{"formula": "La₆Gd₂ZnO₁₂", "sg": "No. 5", "xc": "ML-r2SCAN+rVV10", "mean linear CTE at room temperature [10⁻⁶/K]": 8.5}
{"formula": "monolayer ZrS2 on TaN(110)", "xc": "ML-r2SCAN+rVV10 with HSE06 band edges", "remark": "this method failed a lab check", "φBn [eV]": 0.40}
{"formula": "Mo-Co-Al glass (28 at.% Co and 12 at.% Al, balance Mo)", "xc": "ML-r2SCAN", "remark": "a learned potential made the glass; the modulus is about 15% above a fully relaxed glass's", "elastic modulus [GPa]": 166}
{"formula": "dyscrasite (Ag₃Sb)", "sg": "No. 25", "xc": "ML-PBEsol + SOC", "resistivity ρ at 300 K [μΩ-cm]": 17.0}
{"formula": "Zr₂InCl (10-10)", "sg": "No. 194", "xc": "an ML model of the study of adsorption in HSE06+D4 (starting from r2SCAN's structures)", "fluorine adsorption energy E_ads at the HSE06-D4 level [eV]": -2.29}
{"formula": "SrGa₂Si₂O₈", "sg": "No. 15", "case": "Mg atom occupying a Ga lattice site, optimal growth conditions for forming the defect", "xc": "ML-r2SCAN with HSE06 band edges", "remark": "further charges may be stable", "defect formation energy at mid-gap [eV]": 0.82}
{"formula": "Ta₂O₅", "sg": "No. 86", "xc": "ML-r2SCAN", "B0 [GPa]": 132}
{"formula": "cubic Pd₃Sn (110)/monoclinic TiS₃ (001) interface", "xc": "ML-r2SCAN+rVV10 with HSE06 band edges", "remark": "this method failed a lab check", "φBn [eV]": 0.24}